Estimates, from a fitted model

ML-estimated refractive index:
La₀.₇₅Sm₀.₂₅FeAs₀.₉₁P₀.₀₉O: 4.03
Fe₁.₀₅Mn₀.₀₁Ge₀.₈₆₄Si₀.₀₉₆H₆O₆: 1.69
KHgCl₃(H₂O)₂: 1.64
CuH₄I₂S₂: 2.16
Cs2H2O10Si3Sn (P212121): 1.61
HfCoF₆: 1.42
Na₃TiRe₃O₁₄: 1.93
Na₂Fe₂S₃O₁₂: 1.61
Li₂BH₄ClO₄: 1.52
Na₂BH₄BrO₄: 1.55
RbCrF₄: 1.49
Mn₀.₇₃₅Mg₀.₂₄₅Fe₀.₀₁Sn₀.₉₇Sc₀.₀₄B₂O₆: 1.82
Y₂Te₃O₁₂: 1.94
Ho₂MgB₄O₁₀: 1.79
Cs₃Mn₃CdSiP₅: 2.91
MgZnSe2O8: 1.72
Mg₀.₀₂₉Hf₀.₀₁₁₆Zr₀.₀₁₇₄Al₀.₉₄₂N: 2.16
(CH₄)₂PdCl₄: 1.67
NaSrCO₃F: 1.51
Dy₀.₁₉Ca₀.₈₁NiO₃: 2.93
TbSi₂AgO₆: 1.77
Nb₃CdBr₁₇: 2.34
K₃Li₃CuSe₄: 2.10
LiGdTe₂: 3.00
CrSe₈P₂ (#55): 3.02
Cs2In2Br6: 1.96
SrLiF3: 1.47
Rb2Co2Se3O12: 1.68
SrTaI₃O₁₁: 1.98
SmAlTeO₆: 1.87
Ba₃N₂: 2.97
Br₆CuH₈O₂: 1.79